Learned estimates of DFT results for known or invented materials

We ran ML-DFT-r2SCAN on PbHf2Lu4Ca3O15 (Cm) and found that its mean lattice thermal conductivity with one isotope of each element at 300 K by the Boltzmann equation in r2SCAN is 3.9 W/(m K).
When scheelite-type ReAgO4 is calculated with ML-DFT-r2SCAN, the mean lattice thermal conductivity with one isotope of each element at 300 K by the Boltzmann equation in r2SCAN is 0.85 W/(m K).
When BiSiSbO6 (P-31c) (at T = 300 K) is calculated with ML-DFT-r2SCAN, the isotopically pure lattice thermal conductivity is 6.9 W/(m K).
We ran ML-DFT-r2SCAN on BaDyIO6 (P312) and found that its mean lattice thermal conductivity with one isotope of each element at 300 K by the Boltzmann equation in r2SCAN is 3.7 W/(m K).
When DyIBr2 (Cmcm) (temperature: 300) is calculated with ML-r2SCAN+rVV10, the mean lattice thermal conductivity with one isotope of each element at 300 K by the Boltzmann equation in r2SCAN is 1.65 W/(m K).
When SrCdAs4O12 (P-31m) (at 300 K) is calculated with ML-DFT-r2SCAN, the isotopically pure lattice thermal conductivity is 8.8 W/(m K).
We ran ML-DFT-r2SCAN on TiMgN2 (I-42d) (at T = 300 K) and found that its isotopically pure lattice thermal conductivity is 58 W/(m K).
When EuCl2 (Pbca) (at T = 300 K) is calculated with ML-DFT-r2SCAN, the isotopically pure lattice thermal conductivity is 1.01 W/(m K).